* orthorhombic BaAgBi₂ (Cmcm, No. 63): ML-r2SCAN+rVV10 reflectance at 450 nm 43.9 %
* cubic YCo₄In (F4̄3m, No. 216): ML-r²SCAN reflectance at 450 nm 53.3 %
* orthorhombic CaPtAgAl₅ (Imm2, No. 44): ML-r²SCAN reflectance at 450 nm 61.9 %
* SrRuNiGa2 (I-4m2): ML-r²SCAN reflectance at 450 nm 47.3 %
* orthorhombic Sc₂GaAs₂ (Immm, No. 71): ML-r²SCAN reflectance at 450 nm 46.9 %
* Hf2Zr12Ti6NbSn3 (I-4): ML-r²SCAN reflectance at 450 nm 52.2 %
* rhombohedral La₂Ir₄ZnMn (R3̄m, No. 166): ML-r²SCAN reflectance at 450 nm 54.6 %
* Mn2Al3V3Cr3N5 (C2/m): ML-r²SCAN reflectance at 450 nm 48.1 %